Estimated by a model fitted to DFT

compound	method	remark	result
film of rhombohedral Al2O3(0001) on AgBr(100)	surrogate r2SCAN+rVV10	-	interface separation energy 0.9 J m-2
film of Sm2O2S(0001) on monoclinic BiVO4(110)	surrogate r2SCAN+rVV10	-	interface separation energy 0.89 J m-2
interface between Nb(110) and B-terminated AlB2(0001) (aluminium diboride type)	surrogate r2SCAN+rVV10	this method has passed no lab check, and failed one on pairs that react	work of interfacial separation per unit area 5.07 J m-2
Pnma TiSi(001) on P63mc CdS(11-20)	surrogate r2SCAN+rVV10	this method failed a lab check: work of separation	interface separation energy 1.16 J m-2
film of AlInN2(100) [wurtzite (11-20)] on CaF2(110)	surrogate r2SCAN+rVV10	-	interface separation energy 1.23 J m-2
film of PdSe2(001) on BaF2(110)	surrogate r2SCAN+rVV10	-	interface separation energy 0.28 J m-2
film of SrMg(111) on MgAu(100)	surrogate r2SCAN+rVV10	-	interface separation energy 2.33 J m-2
film of ScSi(001) on cubic La(100)	surrogate r2SCAN+rVV10	-	interface separation energy 2.12 J m-2
film of Cu2CdSiTe4(103) on NaScO2(10-11)	surrogate r2SCAN+rVV10	-	interface separation energy 1.07 J m-2
film of TbMg(110) on K(110)	surrogate r2SCAN+rVV10	-	interface separation energy 0.57 J m-2
interface between Be(0001) and Sb2O3(100) (valentinite type)	surrogate r2SCAN+rVV10	this method failed a lab check: a work of adhesion's change between two substrates	work of interfacial separation per unit area 0.25 J m-2
film of V3Si(110) on K2Te(110)	surrogate r2SCAN+rVV10	this method failed a lab check: work of separation	interface separation energy 0.95 J m-2
film of Ge(111) on PbTi3O7(001)	surrogate r2SCAN+rVV10	-	interface separation energy 1.26 J m-2
film of BaMg2As2(0001) on B(10-11)	surrogate r2SCAN+rVV10	-	interface separation energy 1.7 J m-2
film of SrPd5(10-10) on HfN(100)	surrogate r2SCAN+rVV10	-	interface separation energy 3.44 J m-2
film of NdS2(010) on orthorhombic BaTiO3(100)	surrogate r2SCAN+rVV10	-	interface separation energy 1.1 J m-2
film of Pd(100) on ZnTe(100)	surrogate r2SCAN+rVV10	this method failed a lab check: work of separation	interface separation energy 2.34 J m-2
Fm-3m Cu(110) on R-3m SnSb2Te4(0001)	surrogate r2SCAN+rVV10	this method failed a lab check: work of separation	interface separation energy 1.21 J m-2
R32 Ni3S2(10-11) on Fm-3m YP(100)	surrogate r2SCAN+rVV10	-	interface separation energy 1.75 J m-2
film of PtTe(0001) on Ti3AlC2(0001)	surrogate r2SCAN+rVV10	-	interface separation energy 2.67 J m-2
P-3m1 PtSe2(0001) on C2/m Sr2Ru3O10(100)	surrogate r2SCAN+rVV10	-	interface separation energy 0.37 J m-2
film of LaAsTe(001) on Sr3GaN3(0001)	surrogate r2SCAN+rVV10	-	interface separation energy 1.12 J m-2
film of Ni3C(10-14) on Ir(111)	surrogate r2SCAN+rVV10	-	interface separation energy 4.37 J m-2
film of cubic NbN(100) on KAlF4(001)	surrogate r2SCAN+rVV10	this method failed a lab check: work of separation	interface separation energy 0.22 J m-2
film of Hf5Ge3(10-10) on CuS2(100)	surrogate r2SCAN+rVV10	-	interface separation energy 4.07 J m-2
interface between Os(0001) and TiSi(210) (FeB type)	surrogate r2SCAN+rVV10	this method has passed no lab check, and failed one on pairs that react	work of interfacial separation per unit area 4.57 J m-2
film of Pd(100) on SiO2(001) [P41212]	surrogate r2SCAN+rVV10	this method failed a lab check: work of separation	interface separation energy 1.64 J m-2
film of ThRh3(100) on ZrRu(100)	surrogate r2SCAN+rVV10	-	interface separation energy 5.57 J m-2
film of NbAs2(001) on monoclinic BiVO4(11-1)	surrogate r2SCAN+rVV10	this method failed a lab check: work of separation	interface separation energy 1.93 J m-2
film of V(110) on Ga4GeO8(001)	surrogate r2SCAN+rVV10	this method failed a lab check: work of separation	interface separation energy 3.99 J m-2
P63mc PbI2(0001) on P63/mmc InSe(0001)	surrogate r2SCAN+rVV10	-	interface separation energy 0.17 J m-2
film of Fe(100) on InP(100)	surrogate r2SCAN+rVV10	this method failed a lab check: work of separation	interface separation energy 2.98 J m-2